Output of a DFT surrogate for real and hypothetical materials (not first-principles results):

ML-r²SCAN+rVV10 predicts that a neutral V$_\text{In}$ center in FInO$_3$W in #14 (In-rich) has an E$_{form}$ of 1.06 eV. ML-r2SCAN predicts that a neutral Te vacancy in Tm5SiTe5 in C2/m (Te-rich) has an E$_{form}$ of 4.13 eV. ML-r2SCAN predicts that a neutral V$_\text{C}$ center in AsC$_3$Hf$_4$ in #194 (C-rich) has an E$_{form}$ of 2.42 eV. ML-r2SCAN predicts that a neutral V$_\text{O}$ center in Ba$_2$IrO$_6$Zn in #166 (O-rich) has an E$_{form}$ of 2.68 eV. ML-r2SCAN predicts that a neutral Ti vacancy in TiAl3 in Pm-3m (Ti-rich) has an E$_{form}$ of 1.26 eV. ML-r2SCAN predicts that a neutral V$_\text{Ca}$ center in calcium metagermanate in #148 (Ca-rich) has an E$_{form}$ of 10.07 eV. ML-HSE06+D3 gives a neutral V$_\text{Te}$ center in InLuTe$_3$ in #160 (Te-rich) an E$_{form}$ of 1.85 eV. ML-r2SCAN predicts that a neutral V$_\text{O}$ center in ordered Ba$_{0.8}$Ca$_{0.2}$O in #12 (O-rich) has an E$_{form}$ of 5.94 eV. ML-r2SCAN gives a neutral Ca vacancy in Ca3Ni2Si4 in C2/m (Ca-rich) an E$_{form}$ of 3.28 eV. ML-r2SCAN gives a neutral Ca vacancy in Ca5Zr2 in C2/c (Ca-rich) an E$_{form}$ of 1.28 eV. ML-r²SCAN+rVV10 gives a neutral V$_\text{Te}$ center in AgIn$_2$LiSe$_2$Te$_2$ in #5 (Te-rich) an E$_{form}$ of 2.02 eV. ML-r2SCAN gives a neutral V$_\text{Nb}$ center in GaNbZn$_2$ in #131 (Nb-rich) an E$_{form}$ of 2.28 eV. ML-r2SCAN predicts that a neutral V$_\text{N}$ center in CdLi$_3$MnN$_3$ in #148 (N-rich) has an E$_{form}$ of 1.90 eV. ML-r2SCAN predicts that a neutral V$_\text{Ac}$ center in AcMo$_3$N$_6$Ni$_2$Zr$_3$ in #5 (Ac-rich) has an E$_{form}$ of 3.98 eV. ML-r2SCAN predicts that a neutral V$_\text{O}$ center in Ba$_2$O$_{14}$SeTe$_3$ in #19 (O-rich) has an E$_{form}$ of 1.14 eV. ML-r2SCAN gives neutral V$_{S}$ in PrY$_{3}$S$_{6}$ in P2$_{1}$/m (S-rich) an E$_{form}$ of 3.60 eV. ML-r2SCAN predicts that a neutral V$_\text{Na}$ center in Al$_7$C$_7$NaY$_2$ in #164 (Na-rich) has an E$_{form}$ of 1.45 eV. ML-r²SCAN+rVV10 gives a neutral Ni vacancy in Ni2MnTe6 in C2/m (Ni-rich) an E$_{form}$ of 1.53 eV. ML-r²SCAN+rVV10 gives a neutral V$_\text{O}$ center in O$_3$SbTl in #148 (O-rich) an E$_{form}$ of 3.76 eV. ML-r2SCAN gives a neutral V$_\text{O}$ center in Ac$_2$AlFeO$_6$ in #14 (O-rich) an E$_{form}$ of 5.22 eV. ML-r2SCAN predicts that a neutral V$_\text{Se}$ center in AsPtS$_2$Se in #36 (Se-rich) has an E$_{form}$ of 1.09 eV. ML-r²SCAN+rVV10 gives a neutral V$_\text{O}$ center in C$_2$CrO$_2$ in #14 (O-rich) an E$_{form}$ of 4.86 eV. ML-r2SCAN predicts that a neutral V$_\text{Rh}$ center in Fe$_5$Rh in #164 (Rh-rich) has an E$_{form}$ of 2.38 eV. ML-r2SCAN gives a neutral v$_\text{O}$ center in AgK$_3$O$_{12}$V$_4$ in #55 (O-rich) an E$_{form}$ of 3.31 eV.